Machine-learning estimates, not calculations

compound; theory; remark; interfacial work of separation [J/m²]
Fm-3m TaC(100) on I4/mmm Ba2ZrO4(001); ML-predicted r²SCAN+rVV10; this method failed a lab check: work of separation; 0.85
orthorhombic LaRh(010)/hexagonal Ti(0001) interface; ML-predicted r²SCAN+rVV10; -; 2.78
fcc Pd(110)/tetragonal InGaSb₂(100) [zincblende (110)] interface; ML-predicted r²SCAN+rVV10; this method failed a lab check: work of separation; 2.9
hexagonal YGa₂(0001)/SnSe(010) (Cmcm) interface; ML-predicted r²SCAN+rVV10; this method failed a lab check: work of separation; 1.67
P4/mmm K2PtCl4(001) on Fm-3m RbI(110); ML-predicted r²SCAN+rVV10; -; 0.26
tetragonal TiH₂(101)/cubic CoSi(111) interface; ML-predicted r²SCAN+rVV10; -; 3.29
cubic Ir(100)/C15 NdPt₂(110) interface; ML-predicted r²SCAN+rVV10; -; 4.25
Fm-3m HoTe(100) on Pm-3m Cu3Au(100); ML-predicted r²SCAN+rVV10; -; 1.96
hexagonal ScB₂(0001)/cubic Cu₃Au(100) interface; ML-predicted r²SCAN+rVV10; -; 4.62
fcc Pt(110)/hexagonal WN(0001) interface; ML-predicted r²SCAN+rVV10; -; 5.96
tetragonal Ba₂HfS₄(001)/zircon-type TbVO₄(110) interface; ML-predicted r²SCAN+rVV10; -; 0.61
rhombohedral RbErO₂(0001)/rhombohedral InF₃(011̄2) interface; ML-predicted r²SCAN+rVV10; -; 0.57
cubic AlP(110)/tetragonal CaMoO₄(101) interface; ML-predicted r²SCAN+rVV10; -; 0.57
trigonal Ag₂F(011̄1)/tetragonal Cu₂CdSiTe₄(001) interface; ML-predicted r²SCAN+rVV10; this method failed a lab check: work of separation; 0.79
Pm-3m HfIr3(100) on Pm-3m VTc(100); ML-predicted r²SCAN+rVV10; -; 6.46
I4/mmm TaNi2(001) on P-3m1 HfS2(0001); ML-predicted r²SCAN+rVV10; this method failed a lab check: work of separation; 1.56
cubic TaC(100)/tetragonal Bi₂O₂Te(101) interface; ML-predicted r²SCAN+rVV10; this method failed a lab check: work of separation; 0.75
cubic Y₂Ti₂O₇(100)/cubic SrO(100) interface; ML-predicted r²SCAN+rVV10; -; 1.27
fluorite-type PtIn₂(111)/TiO₂(101) (P4₂/mnm) interface; ML-predicted r²SCAN+rVV10; this method failed a lab check: work of separation; 0.71
P6/mmm YCo5(0001) on Im-3m Na(111); ML-predicted r²SCAN+rVV10; -; 1.66
Fm-3m Th(100) on Pm-3m BaSnO3(100); ML-predicted r²SCAN+rVV10; this method failed a lab check: work of separation; 3.08
orthorhombic SrBi₂Ta₂O₉(100)/kesterite Cu₂ZnSnS₄(100) interface; ML-predicted r²SCAN+rVV10; -; 0.92
monoclinic HfSe₃(001)/tetragonal Si₃Ge(112) [diamond structure (110)] interface; ML-predicted r²SCAN+rVV10; -; 1.53
cubic Laves phase PrPt₂(111)/CsCl-type PrCd(110) interface; ML-predicted r²SCAN+rVV10; -; 2.52
L10 MnPt(101)/CsCl-type NdCd(111) interface; ML-predicted r²SCAN+rVV10; -; 2.88
Fm-3m TaC(100) on Fd-3m Gd2Ti2O7(100); ML-predicted r²SCAN+rVV10; this method failed a lab check: work of separation; 1.37
P4/mmm MnIr(112) on R-3m SrCN2(01-12); ML-predicted r²SCAN+rVV10; this method failed a lab check: work of separation; 1.55
Pmmn Ag3Sn(001) on Pnma PtSi(100); ML-predicted r²SCAN+rVV10; -; 1.99
monoclinic Te₂O₅(100)/cubic InSb(111)A interface; ML-predicted r²SCAN+rVV10; -; 1.65
Fm-3m Cu(100) on Pnma GdGaO3(100); ML-predicted r²SCAN+rVV10; this method failed a lab check: work of separation; 1.35
Pm-3m HoRh(110) on Cmme Pb2OClF(010); ML-predicted r²SCAN+rVV10; this method failed a lab check: work of separation; 1.16
I4/m Ta4N5(001) on Fm-3m PbSe(100); ML-predicted r²SCAN+rVV10; this method failed a lab check: work of separation; 1.13